Predictions of a model fitted to DFT for real and hypothetical materials (not calculations):

ML-r2SCAN with HSE06 band edges gives a vacancy on the P sublattice (V_P) in AlGeP3 [Pnma] (at the defect's most favorable μ limit) (remark: further charges may be stable) a formation energy ΔEf with the Fermi level at the center of the bandgap of 1.99 eV.
ML-r2SCAN with HSE06 band edges predicts that Ge on As's site in Ti2Ir2BiAs [Pm] (in the growth that favours it most) (remark: further charges may be stable) has a formation energy ΔEf with the Fermi level at the center of the bandgap of -0.43 eV.
ML-r2SCAN+rVV10 with HSE06 band edges gives interstitial H in Cu2CdGeTe2Se2 [C2] (in the growth that favours it most) (remark: further charges may be stable) a formation energy ΔEf with the Fermi level at the center of the bandgap of 1.66 eV.
an ML model of the study of a defect (r2SCAN, against HSE06's band edges) gives a Li interstitial defect (Li_i) in Sc2O3 [Ia-3] (remark: further charges may be stable) a formation energy of the defect with the Fermi level at mid-gap, under growth conditions that favour it of -0.85 eV.
ML-r2SCAN with HSE06 band edges predicts that N on O's site in Al2MoO6 [P42/mnm] (in the growth that favours it most) (remark: further charges may be stable) has a formation energy ΔEf with the Fermi level at the center of the bandgap of 3.56 eV.
an ML model of the study of a defect (r2SCAN, against HSE06's band edges) gives Co substituting for S (Co_S) in Na2S2 [P-62m] (remark: further charges may be stable) a formation energy of the defect with the Fermi level at mid-gap, under growth conditions that favour it of 2.89 eV.
ML-r2SCAN with HSE06 band edges predicts that interstitial Al in MgAl2C2 [P-3m1] (in the growth that favours it most) (remark: further charges may be stable) has a formation energy ΔEf with the Fermi level at the center of the bandgap of 5.36 eV.
an ML model of the study of a defect (r2SCAN, against HSE06's band edges) gives a H interstitial defect (H_i) in CdHgTe2 [C222_1] (remark: further charges may be stable) a formation energy of the defect with the Fermi level at mid-gap, under growth conditions that favour it of 1.41 eV.
ML-r2SCAN with HSE06 band edges gives Mn substituting for Zn (Mn_Zn) in Zn2Ge2As3P [C2] (at the defect's most favorable μ limit) (remark: further charges may be stable) a formation energy ΔEf with the Fermi level at the center of the bandgap of 0.26 eV.
ML-r2SCAN with HSE06 band edges predicts that interstitial H in Ba2SrWO6 [R-3] (in the growth that favours it most) (remark: further charges may be stable) has a formation energy ΔEf with the Fermi level at the center of the bandgap of 0.16 eV.
ML-r2SCAN with HSE06 band edges predicts that Ir substituting for O (Ir_O) in BaSm2PtO5 [P4/mbm] (at the defect's most favorable μ limit) (remark: further charges may be stable) has a formation energy ΔEf with the Fermi level at the center of the bandgap of 5.31 eV.
ML-r2SCAN with HSE06 band edges predicts that Al substituting for Gd (Al_Gd) in Gd2GeO5 [C2/c] (at the defect's most favorable μ limit) (remark: further charges may be stable) has a formation energy ΔEf with the Fermi level at the center of the bandgap of 1.54 eV.
ML-r2SCAN with HSE06 band edges predicts that a vacancy on the F sublattice (V_F) in BaAgSF [P4/nmm] (at the defect's most favorable μ limit) (remark: further charges may be stable) has a formation energy ΔEf with the Fermi level at the center of the bandgap of 1.14 eV.
ML-r2SCAN with HSE06 band edges predicts that Mo substituting for C (Mo_C) in Ga5C3N [P6_3mc] (at the defect's most favorable μ limit) (remark: further charges may be stable) has a formation energy ΔEf with the Fermi level at the center of the bandgap of 3.74 eV.
ML-r2SCAN with HSE06 band edges gives a H interstitial defect (H_i) in CuGa3As2Se2 [P-4m2] (at the defect's most favorable μ limit) (remark: further charges may be stable) a formation energy ΔEf with the Fermi level at the center of the bandgap of 1.78 eV.
ML-r2SCAN with HSE06 band edges predicts that a vacancy on the Sn sublattice (V_Sn) in K2Si4SnHgAs8 [C2/m] (at the defect's most favorable μ limit) (remark: further charges may be stable) has a formation energy ΔEf with the Fermi level at the center of the bandgap of 1.55 eV.
an ML model of the study of a defect (r2SCAN+rVV10, against HSE06's band edges) gives a H interstitial defect (H_i) in SnGaCsI [Pmma] (remark: further charges may be stable) a formation energy of the defect with the Fermi level at mid-gap, under growth conditions that favour it of 1.21 eV.
ML-r2SCAN with HSE06 band edges predicts that Cl substituting for O (Cl_O) in SrCaO2 [I4_1/amd] (at the defect's most favorable μ limit) (remark: further charges may be stable) has a formation energy ΔEf with the Fermi level at the center of the bandgap of 0.20 eV.
ML-r2SCAN+rVV10 with HSE06 band edges gives Si substituting for Al (Si_Al) in Cu2Al2Se3S [C2] (at the defect's most favorable μ limit) (remark: further charges may be stable) a formation energy ΔEf with the Fermi level at the center of the bandgap of 1.00 eV.
an ML model of the study of a defect (r2SCAN+rVV10, against HSE06's band edges) gives Li substituting for As (Li_As) in Ba4As2O [I4mm] (remark: further charges may be stable) a formation energy of the defect with the Fermi level at mid-gap, under growth conditions that favour it of 0.67 eV.
ML-r2SCAN with HSE06 band edges predicts that Nb on Mo's site in ZnMoO4 [P2/c] (in the growth that favours it most) (remark: further charges may be stable) has a formation energy ΔEf with the Fermi level at the center of the bandgap of 1.56 eV.
ML-r2SCAN with HSE06 band edges predicts that S substituting for F (S_F) in Ruddlesden-Popper K3Zn2F7 (at the defect's most favorable μ limit) (remark: further charges may be stable) has a formation energy ΔEf with the Fermi level at the center of the bandgap of 2.38 eV.
an ML model of the study of a defect (r2SCAN, against HSE06's band edges) gives interstitial H in SrTiO3 [Pm-3m] (remark: further charges may be stable) a formation energy of the defect with the Fermi level at mid-gap, under growth conditions that favour it of 0.45 eV.
ML-r2SCAN with HSE06 band edges gives S on Sb's site in Zr2Pt2GaSb [I-42d] (in the growth that favours it most) (remark: further charges may be stable) a formation energy ΔEf with the Fermi level at the center of the bandgap of 2.20 eV.